Machine-learning estimates, not calculations

When interstitial tin (Sn$_\text{i}$) diffusion in cuprite cuprous oxide (+2 charge state) is calculated with estimated DFT-r2SCAN, the migration barrier is 0.82 eV.
We ran ML-predicted DFT-HSE06 on interstitial yttrium (Y$_\text{i}$) diffusion in zinc-blende gallium phosphide (+3 charge state) and found that its migration barrier is 1.83 eV.
We ran ML-DFT-HSE06 on interstitial manganese (Mn$_\text{i}$) diffusion in θ-alumina (+3 charge state) and found that its migration barrier is 0.98 eV.
We ran ML-DFT-HSE06 on interstitial tungsten (W$_\text{i}$) diffusion in monoclinic hafnium oxide (+4 charge state) and found that its migration barrier is 2.72 eV.
When interstitial arsenic (As$_\text{i}$) diffusion in rhombohedral yttrium oxyfluoride (+5 charge state) is calculated with ML-predicted DFT-r2SCAN, the migration barrier is 2.53 eV.
When migration of the Cl$_\text{C}$–Vac$_\text{C}$ pair in diamond-cubic carbon (-1 charge state) is calculated with surrogate DFT-r2SCAN, the migration barrier is 6.95 eV.
We ran ML-DFT-r2SCAN on interstitial arsenic (As$_\text{i}$) diffusion in 4H-silicon carbide (+1 charge state) and found that its migration barrier is 2.28 eV.
We ran ML-predicted DFT-r2SCAN on interstitial gallium (Ga$_\text{i}$) diffusion in zinc-blende ZnTe (+3 charge state) and found that its migration barrier is 0.97 eV.
When interstitial carbon (C$_\text{i}$) diffusion in rutile tin dioxide (-2 charge state) is calculated with ML-predicted DFT-r2SCAN, the migration barrier is 1.52 eV.
When interstitial nitrogen (N$_\text{i}$) diffusion in zinc-blende aluminum arsenide (-3 charge state) is calculated with ML-estimated DFT-r2SCAN, the migration barrier is 1.56 eV.
We ran estimated DFT-r2SCAN on interstitial tantalum (Ta$_\text{i}$) diffusion in zinc-blende ZnSe (+4 charge state) and found that its migration barrier is 1.5 eV.
When Hf migration by the vacancy mechanism in ZrO2 (P42/nmc) (tetragonal, on Zr's site, paired with a vacancy of Zr, charge -4) is calculated with ML-predicted DFT-r2SCAN, the migration barrier is 3.36 eV.